crystal & method & remark & estimated Tauc gap [eV] \\
\hline
amorphous 57PbO–43WO$_3$ (mol%) & ML-r²SCAN with HSE06's shift & a learned potential made the glass; this method failed a lab check & 3.77 \\